Estimated by a model fitted to DFT

Within surrogate r²SCAN+rVV10, LuRh2(100) grown on LiBr(100) (remark: this method failed a lab check: work of separation) is found to have a work of separation W_sep of 0.72 J/m^2.
Within surrogate r²SCAN+rVV10, Zr5Si3(0001) grown on Nd2O2Se(0001) (remark: this method failed a lab check: work of separation) is found to have a work of separation W_sep of 1.79 J/m^2.
Within surrogate r²SCAN+rVV10, Pt5Se4(001) grown on Ir(110) is found to have a work of separation W_sep of 2.81 J/m^2.
F-43m GaP(111)A on C2221 Y3TaO7(110) was studied in surrogate r²SCAN+rVV10, where its work of separation W_sep equals 1.51 J/m^2.
Co2Al9(001) grown on PtS2(0001) was studied in surrogate r²SCAN+rVV10 (remark: this method failed a lab check: work of separation), where its work of separation W_sep equals 1.23 J/m^2.
Within surrogate r²SCAN+rVV10, Fm-3m Pb(110) on Fm-3m BaF2(110) (remark: this method failed a lab check: work of separation) is found to have a work of separation W_sep of 0.28 J/m^2.
Within surrogate r²SCAN+rVV10, Ta(111) grown on Mg2Sn(111) (remark: this method failed a lab check: work of separation) is found to have a work of separation W_sep of 3.05 J/m^2.
Within surrogate r²SCAN+rVV10, Cmcm ZrSi2(021) on P-6m2 MoP(10-10) is found to have a work of separation W_sep of 2.17 J/m^2.
I41md NbP(103) on Immm RbO(011) was studied in surrogate r²SCAN+rVV10 (remark: this method failed a lab check: work of separation), where its work of separation W_sep equals 0.5 J/m^2.
Within surrogate r²SCAN+rVV10, NiAl(110) grown on NbGe2(10-10) is found to have a work of separation W_sep of 2.5 J/m^2.
Within surrogate r²SCAN+rVV10, the LiCl(001)–Ni(111) interface (remark: this method failed a lab check: a work of adhesion's change between two substrates) is found to have a work of separation W_sep of 0.5 J/m^2.
Within surrogate r²SCAN+rVV10, RbF(100) grown on MgO(100) is found to have a work of separation W_sep of 0.35 J/m^2.
Rb2S(111) grown on NdGaO3(110) was studied in surrogate r²SCAN+rVV10, where its work of separation W_sep equals 0.91 J/m^2.
Sr2Nb5O9(001) grown on KCl(100) was studied in surrogate r²SCAN+rVV10 (remark: this method failed a lab check: work of separation), where its work of separation W_sep equals 0.48 J/m^2.
CdP2(100) grown on ScAl3N4(010) [wurtzite (11-20)] was studied in surrogate r²SCAN+rVV10, where its work of separation W_sep equals 1.03 J/m^2.
Sc2C(0001) grown on CaZnF4(101) was studied in surrogate r²SCAN+rVV10 (remark: this method failed a lab check: work of separation), where its work of separation W_sep equals 2.95 J/m^2.